Machine-learning estimates, not calculations

Compound  Space group  System  Functional  Result
baddeleyite-type HfO2  -  Na-Ni pair (Na_i–Ni_i)  estimated HSE06 hybrid DFT  association energy (Fermi level at the host's own trapped hole's level, energy released on pairing) -0.57 eV
4H-SiC  P63mc  Cr-N pair (Cr_i–N_i)  ML-HSE06 hybrid DFT  association energy (neutral defects, energy released on pairing) 2.63 eV
zinc-blende SiGe  F-43m  Au on Si's site next to Ga on Ge's site, an ordered alloy  ML-estimated HSE06 hybrid DFT  association energy (Au_Si′ + Ga_Ge′ -> (Au_Si–Ga_Ge)′′, energy released on pairing) -0.05 eV
theta-Al2O3  C2/m  Cl on O's site next to Ga on Al's site  estimated HSE06 hybrid DFT  association energy (Cl_O′ + Ga_Al^{×} -> (Cl_O–Ga_Al)′, energy released on pairing) 0.83 eV
2H-WS2  P63/mmc  F-H pair (F_S–H_i)  surrogate HSE06 hybrid DFT  association energy (F_S^{×} + H_i^{×} -> (F_S–H_i)^{×}, energy released on pairing) 1.37 eV
wurtzite GaN  -  Mn-Zr pair (Mn_Ga–Zr_Ga)  ML-predicted HSE06 hybrid DFT  association energy (neutral defects, energy released on pairing) 2.21 eV
beta-Ga2O3  -  Ca-Mg pair (Ca_Ga–Mg_Ga)  surrogate HSE06 hybrid DFT  association energy (Fermi level at the host's own trapped hole's level, energy released on pairing) 0.57 eV
rutile GeO2  -  Li-O pair (Li_Ge–O_Ge)  surrogate HSE06 hybrid DFT  association energy (Li_Ge′′ + O_Ge^{•} -> (Li_Ge–O_Ge)′, energy released on pairing) 2.75 eV
hexagonal La2O3  P-3m1  Be on La's site next to C on O's site  ML-HSE06 hybrid DFT  association energy (Be_La′ + C_O^{••} -> (Be_La–C_O)^{•}, energy released on pairing) 2.33 eV